# Predictions of a model fitted to DFT for possibly hypothetical materials (not simulated directly)

[ML-r2SCAN+rVV10] K8Rb7In21Te15As16 (P21): compression modulus = 27.7 GPa
[ML-r2SCAN+rVV10 with HSE06 band edges] Y (0001)/fluorite-type SrF2 (111) interface: electron barrier height = 1.61 eV
[ML-r²SCAN] Se2In2Ge(0001) slab (P-3m1, #164): surface formation energy = 0.05 J/m2
[ML-r²SCAN] PbDy2MnS5 (I4/mcm, #140), neutral vacant sulfur site, sulfur-rich environment: energy of formation = 3.01 eV
[ML-HSEsol] La3CuS5 (P63cm, #185): predicted E_gap = 2.12 eV
[ML-r2SCAN+rVV10] Mg2Al2Se2S3 (P-3m1, #164): electron effective mass = 0.41 m_e
[ML-r²SCAN] Ca4N2Te(110) slab (I-42d, #122): surface formation energy = 0.75 J/m2
[ML-r²SCAN] Ca2NbO4I (Pbcm): optical dielectric constant calculated with r2SCAN = 3.91
[ML-r²SCAN] Sr2Mg12Sn7 (P-3, #147): predicted E_gap = 0.00 eV
[ML-r2SCAN+rVV10] Co (0001)/Hf-terminated aluminium diboride-type HfB2 (0001) interface (remark: this method failed a lab check): work of separation W_sep = 5.00 J/m2
[ML-r²SCAN] La3GaSn4 (Fmm2): shear modulus G = 35.1 GPa
[ML-HSE06] amorphous Ge45Ga11Se44 (remark: a learned potential made the glass): predicted band gap E_g excluding band-tail states = 1.77 eV
[ML-r²SCAN] V36SiSn9Pt7 (Amm2): predicted E_gap = 0.00 eV
[ML-r2SCAN+U] MgGaAsO4 (Imma): shear modulus G = 64 GPa
[ML-r2SCAN with HSE06 band edges] Ag2BeSnS4 (I-4, #82), vacant tin site, optimal growth conditions for forming the defect (remark: further charges may be stable): formation energy for E_F in the middle of the band gap = 2.56 eV
[ML-r²SCAN] ZrC on H-terminated diamond (111): interfacial energy γ = 0.77 J/m2